Task: estimate the ML-r2SCAN result for the (110) surface of Mo3PdInTe (P213).
Answer: γ_surf 1.26 J m⁻²

Task: estimate the ML-r2SCAN result for the (101) facet of CrSc (Cmcm, #63).
Answer: γ_surf 1.40 J m⁻²

Q: What does ML-r2SCAN give for the (0001) facet of AlNbTiC (P-3m1, #164)?
A: The γ_surf is 2.30 J m⁻².

Task: estimate the ML-r2SCAN result for the (001) surface of SnSe7 (P1).
Answer: γ_surf 0.07 J m⁻²

Task: estimate the ML-r2SCAN result for the (01-12) surface of Tb2SBr2 (R-3m).
Answer: γ_surf 0.32 J m⁻²

Q: What does ML-r2SCAN give for the (001) facet of Mg2SnO4 (P4_122, #91)?
A: The γ_surf is 1.42 J m⁻².

Task: estimate the ML-r2SCAN result for the (001) facet of HgCTe (Pmma, #51).
Answer: γ_surf 0.07 J m⁻²

Q: What does ML-r2SCAN give for the (001) facet of SnTa3 (Cmcm, #63)?
A: The γ_surf is 1.96 J m⁻².